Estimates, from a fitted model

# ML-estimated electron work function [eV]; ML-estimated Debye temperature [K]
SnH₅N₂CCl₃: 5.0 200
TlH5CBr3N2: 4.8 146
CsAs₂H₅O₈: 4.9 246
zirconium monogermanide [Pnma]: 3.9 419
Pr₃As₂: 3.1 232
YRu₅: 4.3 350
La₀.₅Sr₀.₅B₆: 2.6 846
SrCu: 2.7 173
PrHf: 3.1 174
B₆Pt: 5.4 664
TlCu₃Se₃: 4.6 170
P₀.₉₉Sb₀.₀₁: 4.3 304
SnTa₂S₆: 5.1 232
Sc0.2Sr0.8B6 [Pm-3m]: 2.8 821
WAu: 4.8 280
Nb₂GeTe₄: 4.5 210